What's the ML-estimated highest phonon frequency of LiH<sub>3</sub>Ti<sub>2</sub>O<sub>6</sub>? It's 2217 cm⁻¹.